formula & symmetry & theory & result \\
\hline
CdP₄O₈ & P1̄, #2 & ML-r²SCAN & optical dielectric constant calculated with r2SCAN 2.97 \\
potassium monosilicide (KSi) & P4/mmm, #123 & ML-HSE & optical dielectric constant 5.68 \\
Cs₄Mg₃Cl₁₀ (cesium magnesium chloride) & Cmce, #64 & ML-HSE & optical dielectric constant 2.66 \\
CaY₂O₄ (calcium yttrium oxide) & P2/m, #10 & ML-r²SCAN and r²SCAN+rVV10 & optical dielectric constant 3.71 \\